At the ML-GGA-PBEsol level, Al3BC3 (space group Imm2) shows a shear modulus of 79 GPa.
According to ML-r2SCAN+rVV10, InGe2SbS6 (space group R3) has a shear modulus of 17 GPa.
At the ML-r²SCAN level, CuCo (space group R-3m, no. 166) shows a shear modulus of 77 GPa.
According to ML-r²SCAN, BaAuIn3 (space group P21/m, no. 11) has a shear modulus of 21 GPa.
According to ML-r²SCAN, Ni3Rh2Se8 (space group C2/m, no. 12) has a shear modulus of 34 GPa.
According to ML-r²SCAN, Sr9Cd3Ga2Bi4O25 (space group P4mm, no. 99) has a shear modulus of 54 GPa.
According to ML-r²SCAN, Hf3Rh4As4 (space group Pm, no. 6) has a shear modulus of 62 GPa.
According to ML-r²SCAN, CdBeSn2As4 (space group I-4, no. 82) has a shear modulus of 35 GPa.
At the ML-r²SCAN level, Co3As8Ir4Pd3 (space group P-43m, no. 215) shows a shear modulus of 43 GPa.
According to ML-r²SCAN, Ta7Co5B6 (space group P3m1) has a shear modulus of 152 GPa.
According to ML-r²SCAN, ZrCuGa2 (space group R3, no. 146) has a shear modulus of 68 GPa.
At the ML-r²SCAN level, Th2PdCu3P4 (space group I41/amd, no. 141) shows a shear modulus of 50 GPa.
According to ML-r2SCAN+rVV10, In31RhZn16Se32 (space group P1, no. 1) has a shear modulus of 17 GPa.
At the ML-r2SCAN+rVV10 level, Er4PdTe3 (space group I4mm) shows a shear modulus of 33 GPa.
At the ML-r²SCAN level, Sc3Ni2RhCu3 (space group P-62m) shows a shear modulus of 41 GPa.
At the ML-r²SCAN level, Al4GaGe (space group P6222) shows a shear modulus of 22 GPa.
According to ML-r²SCAN, LaMg2Zn8Sn (space group F-43m, no. 216) has a shear modulus of 23 GPa.
According to ML-r²SCAN, CsPF6 (space group R-3m, no. 166) has a shear modulus of 6 GPa.
At the ML-r²SCAN level, Ca3BN2I3 (space group R32) shows a shear modulus of 14 GPa.
According to ML-GGA-PBEsol, YTi2Al4 (space group Cmmm, no. 65) has a shear modulus of 61 GPa.
At the ML-r²SCAN level, K7RbAg24O16 (space group Ibam, no. 72) shows a shear modulus of 12 GPa.
At the ML-r2SCAN+U+rVV10 level, NiB2Cl8 (space group C2/c, no. 15) shows a shear modulus of 7 GPa.
According to ML-r²SCAN, Sn4(CO3)I6·H2O (space group P21/m) has a shear modulus of 7 GPa.
According to ML-r²SCAN, SrCa4La (space group P3121, no. 152) has a shear modulus of 9 GPa.